Neural-network predictions (not simulated directly):

CaCuO5 (space group P-1) / ML-PBEsol+U (remark: without LO-TO splitting) / ω_max(Γ) 1307 1/cm